Machine-learning estimates, not calculations

surrogate r2SCAN run on zinc-blende GaP, vacancy-mediated Br_P (V_P partner) carrying total charge +1 finished: migration enthalpy = 2.81 eV
ML-estimated r2SCAN run on 3C-SiC, interstitial Ni atoms in charge state +1 finished: migration barrier = 1.9 eV
surrogate r2SCAN run on wurtzite BeO, La_Be + V_Be complex, q = -1 finished: migration barrier = 2.58 eV
estimated HSE06 run on Si in Fd-3m, vacancy-mediated Ru diffusion, diamond-cubic, on Si's site, paired with a vacancy of Si, charge 0 finished: migration barrier = 1.83 eV
ML-estimated r2SCAN run on fluorite CaF2, Ca-site Si with an adjacent Ca vacancy in the -2 charge state finished: migration energy = 1.7 eV
estimated r2SCAN run on ZnTe in F-43m, Mn_i^+3, zinc-blende finished: long-range migration barrier = 0.94 eV
ML-predicted HSE06 run on Si2N2O in Cmc21, interstitial W diffusion, orthorhombic, charge +1 finished: migration barrier = 0.82 eV
surrogate HSE06 run on zinc-blende CdTe, interstitial P atom in the +5 charge state finished: migration barrier = 1.78 eV
surrogate HSE06 run on ZrO2 in P21/c, rhenium hopping via vacancies, monoclinic, on Zr's site, paired with a vacancy of Zr, charge -3 finished: migration enthalpy = 3.39 eV
ML-predicted HSE06 run on β-gallium oxide, interstitial vanadium diffusion, doubly positive finished: migration barrier = 1.15 eV
ML-predicted r2SCAN run on AlAs, vacancy-assisted P on Al sites (with V_Al) carrying total charge -1, zinc-blende finished: energy barrier for diffusion (excluding formation) = 2.6 eV
surrogate r2SCAN run on Sc2O3 in Ia-3, Sc-site Hf with an adjacent Sc vacancy in the -2 charge state, bixbyite finished: migration energy = 3.29 eV
ML-estimated r2SCAN run on zinc-blende InP, mobile interstitial Au carrying total charge -1 finished: migration barrier = 0.75 eV
ML-predicted HSE06 run on Si3N4, +3 state of Br_int, β-phase finished: diffusion barrier = 0.56 eV
ML-r2SCAN run on InGaZnO4 in P2/m, Ta interstitial with charge +3, ordered crystalline finished: migration barrier = 1.17 eV
ML-estimated HSE06 run on Al2O3 in R-3c, Mn migration by the interstitial mechanism, corundum, charge +2 finished: migration barrier = 3.5 eV
surrogate HSE06 run on ZnO in P63mc, Co migration by the interstitial mechanism, wurtzite, charge 0 finished: long-range migration barrier = 0.53 eV
ML-estimated r2SCAN run on Ta, substitutional Ga on the Ta sublattice diffusing with a Ta vacancy, bcc finished: migration enthalpy = 1 eV
estimated r2SCAN run on WS2, interstitial P atoms in charge state +3, bulk 2H finished: migration barrier = 1.27 eV
ML-estimated HSE06 run on LaAlO3, Ga(i) [+1], rhombohedral finished: long-range migration barrier = 1.15 eV
ML-r2SCAN run on MgO, P_O-V_O pair [+1], rock-salt finished: energy barrier for diffusion (excluding formation) = 3.04 eV
ML-predicted r²SCAN run on hexagonal La2O3 in P-3m1, diffusion of interstitial vanadium, q=0 finished: migration barrier = 1.29 eV
ML-predicted DFT-r2SCAN run on TiN in Fm-3m, vacancy-assisted diffusion of substitutional vanadium on nitrogen sites, rock-salt finished: migration barrier = 3.53 eV
ML-predicted HSE06 run on SnO in P4/nmm, C_i^+2, tetragonal finished: rate-limiting migration barrier = 1.19 eV
ML-r2SCAN run on rutile TiO2, interstitial Cr with charge +1 finished: long-range migration barrier = 1.04 eV
estimated r2SCAN run on C in Fd-3m, Be_i in the +2 charge state, diamond-cubic finished: migration barrier = 1.34 eV
ML-predicted r2SCAN run on GaN in P63mc, Sn migration by the interstitial mechanism, wurtzite, charge 0 finished: energy barrier for diffusion (excluding formation) = 1.45 eV
estimated r2SCAN run on fcc Au, Au-site Zr with an adjacent Au vacancy finished: migration energy = 1.11 eV
estimated HSE06 run on GaAs in F-43m, interstitial chromium diffusion, zinc-blende, charge 0 finished: migration barrier = 0.65 eV
surrogate r2SCAN run on WSe2 in P63/mmc, interstitially diffusing In with charge +1, bulk 2H finished: activation energy for migration = 1.48 eV
ML-predicted r2SCAN run on ZnS, Hf interstitial [+2], zinc-blende finished: long-range migration barrier = 1.2 eV
ML-r2SCAN run on ZrSiO4 in I41/amd, Cu interstitial [0], zircon-type finished: migration enthalpy = 0.13 eV